# Values estimated by a neural network for possibly hypothetical materials (not first-principles results)

## Li₂MgGeS₄ (I4̄2m), substitutional nitrogen impurity at the sulfur site, in the growth that favours it most
ML-r2SCAN with HSE06 band edges results
remark: further charges may be stable
midgap formation energy: 2.80 eV

## SrNb8O14 (Pbam), interstitial H
an ML model of the study of a defect (r2SCAN, against HSE06's band edges) results
remark: further charges may be stable
ΔEf of the defect at midgap under optimal growth conditions for its formation: -0.04 eV

## HfZr₂TiO₈ (P2₁), substitutional vanadium impurity at the titanium site
an ML model of the study of a defect (r2SCAN+rVV10, against HSE06's band edges) results
remark: further charges may be stable
ΔEf of the defect at midgap under optimal growth conditions for its formation: 0.18 eV

## InVO₄ (P2/c), substitutional palladium impurity at the indium site, in the growth that favours it most
ML-r2SCAN with HSE06 band edges results
remark: further charges may be stable
midgap formation energy: 0.65 eV

## BiIn₂Se₄ (P4/nnc), substitutional antimony impurity at the selenium site, in the growth that favours it most
ML-r2SCAN+rVV10 with HSE06 band edges results
remark: further charges may be stable
midgap formation energy: 0.83 eV

## Be₅Sb₂Te₄ (I4₁/amd), lithium interstitial defect
an ML model of the study of a defect (r2SCAN+rVV10, against HSE06's band edges) results
remark: further charges may be stable
ΔEf of the defect at midgap under optimal growth conditions for its formation: 1.06 eV

## BaSnO3 (Pm-3m), interstitial H
an ML model of the study of a defect (r2SCAN, against HSE06's band edges) results
remark: further charges may be stable
ΔEf of the defect at midgap under optimal growth conditions for its formation: -0.08 eV

## In₂O₃ (Pbcn), substitutional nickel impurity at the indium site, in the growth that favours it most
ML-r2SCAN with HSE06 band edges results
remark: further charges may be stable
midgap formation energy: 1.10 eV

## BiB₃O₆ (P2₁/c), substitutional lead impurity at the bismuth site, in the growth that favours it most
ML-r2SCAN with HSE06 band edges results
remark: further charges may be stable
midgap formation energy: 0.16 eV

## Mg2ZnO3 (P-3m1), Li on Zn's site, in the growth that favours it most
ML-r2SCAN with HSE06 band edges results
remark: further charges may be stable
midgap formation energy: -0.69 eV

## Ba₂BiInSe₅ (Cmc2₁), substitutional lead impurity at the bismuth site, in the growth that favours it most
ML-r2SCAN+rVV10 with HSE06 band edges results
remark: further charges may be stable
midgap formation energy: 0.04 eV

## MoSeS (P6̄m2), sulfur self-interstitial, in the growth that favours it most
ML-r2SCAN+rVV10 with HSE06 band edges results
remark: further charges may be stable
midgap formation energy: 3.39 eV